Output of a DFT surrogate for materials that may not exist (not simulated directly)

ML-r²SCAN run on Ca2MgSi3C3O12 in Pnma, (110) surface finished: ionization potential = 5.73 eV